NaZn3InS5 (sodium zinc indium sulfide) (P1), Na_{Zn} by ML-r²SCAN with HSE06 band edges (remark: further charges may be stable) -> transition level above valence band (0/-1) 0.57 eV
monoclinic Ba2MgSi2O7, Li_{Mg} by ML-r²SCAN with HSE06 band edges (remark: further charges may be stable) -> transition level above valence band (0/-1) 1.77 eV
Tb3CuSnS7 (terbium copper tin sulfide) (P6_3), Ir_{S} by ML-HSE06 (remark: further charges may be stable; 4f levels left out) -> transition level above valence band (0/-1) 1.32 eV
Y4Si2O7S3 (I4_1/amd), Mg_{Y} by ML-r²SCAN with HSE06 band edges (remark: further charges may be stable) -> transition level above valence band (0/-1) 0.87 eV
InP (indium phosphide) (F-43m), C_{P} by ML-r²SCAN+rVV10 with HSE06 band edges (remark: further charges may be stable) -> transition level above valence band (0/-1) 0.05 eV
MgAu2F8 (P21/c), Li on Mg's site by ML-DD-RSH-CAM (remark: further charges may be stable) -> transition level above valence band (0/-1) 2.55 eV
Sr4Nb2O9 (strontium niobium oxide) (P6_3/m), N_{O} by ML-HSE06 (remark: further charges may be stable) -> transition level above valence band (0/-1) 2.07 eV
InAlTe3 (indium aluminum telluride) (Cc), Zn_{Al} by ML-r²SCAN+rVV10 with HSE06 band edges (remark: further charges may be stable) -> transition level above valence band (0/-1) 0.13 eV
BeZn2P6 (Pna21), Be vacancy by ML-DD-RSH-CAM (remark: further charges may be stable) -> transition level above valence band (0/-1) 0.48 eV
BaMg2Sb2 (barium magnesium antimonide) (P-3m1), Pt_{Mg} by ML-r²SCAN+rVV10 with HSE06 band edges (remark: further charges may be stable) -> transition level above valence band (0/-1) 0.64 eV
CuZnGaS3 (copper zinc gallium sulfide) (C222_1), S_{Cu} by ML-r²SCAN+rVV10 with HSE06 band edges (remark: further charges may be stable) -> transition level above valence band (0/-1) 1.00 eV
Th2COTe (P3m1), Nb on Th's site by ML-HSE06 (remark: further charges may be stable) -> transition level above valence band (0/-1) 1.29 eV